Properties predicted by machine learning for materials that may not exist (not calculations).

Compound, Space group, Theory, Estimated band gap including spin-orbit coupling [eV]
Ni3WP12, "R-3, rhombohedral", ML-DFT-r2SCAN, 0.0
YAlPt6, P4/mmm, ML-DFT-r2SCAN, 0.0
Zn3Rh2Li, "Cmmm, orthorhombic", ML-r2SCAN+rVV10, 0.0
Mg6ScB4P2Ir11, "Amm2, orthorhombic", ML-DFT-r2SCAN, 0.0
Zr2AuSe, "R-3m, rhombohedral", ML-r2SCAN+rVV10, 0.0
Bi3O4, "P-1, triclinic", ML-DFT-HSE06, 1.4
InAgOSe, "I212121, orthorhombic", ML-DFT-HSE06, 0.5
RbKTeO3, P-3m1, ML-DFT-r2SCAN, 3.8